Q: What does ML-hybrid DFT (HSE06) give for ScAgSrSe3 (space group C2/m, No. 12)?
A: The predicted band gap is 1.1 eV.

Q: What does ML-hybrid DFT (HSE06) give for SrTa2Si4O14 (space group Pc)?
A: The predicted band gap is 5.9 eV.

Q: What does ML-DD-r2SCANH with spin-orbit coupling give for SrSnB2O6 (space group R-3, No. 148)?
A: The predicted band gap is 7.7 eV.

Task: estimate the ML-hybrid DFT (HSE06) result for Mn3Si2Tc3GeO3 (space group P4/nmm, No. 129).
Answer: predicted band gap 0.0 eV